In0.8125Ga0.1875P/InP on InAs0.25P0.75(001) / ML-HSE06 with spin–orbit coupling (remark: this method failed a lab check) / valence band offset (In0.8125Ga0.1875P relative to InP): 0.09 eV
Zr2P4PtRh3 (space group P-3m1) / ML-DFT (r2SCAN) / bare plasma frequency ω_pl: 3.62 eV
vanadium ditelluride–monolayer hafnium diselenide interface / ML-r²SCAN+rVV10 with HSE06 band edges (remark: this method failed a lab check) / Schottky barrier to the conduction band: 0.27 eV
C14H14ZnN4O4 (space group Iba2) / ML-r²SCAN+rVV10 / effective hole mass: 8.0 m_0
amorphous Y2O3-MgO-PbO (40.8 mol% Y2O3 and 12.7 mol% PbO, balance MgO) / ML-r²SCAN with HSE06's shift (remark: a learned potential made the glass; this method failed a lab check) / estimated Tauc band gap: 3.89 eV
Sr6ZrO8 (space group Fm-3m), lithium atom occupying a strontium lattice site (Li_Sr) / ML-DD-RSH-CAM (remark: further charges may be stable) / transition level ε(0/-) measured from the VBM: 2.26 eV
WMo2C3 (space group P6_3/mmc) / ML-DFT (r2SCAN) / ΔE_f: -0.10 eV per atom
amorphous Te79Sb21 / ML-r²SCAN+D3 (remark: a learned potential made the glass) / formation energy per atom (ΔE_f): 0.05 eV per atom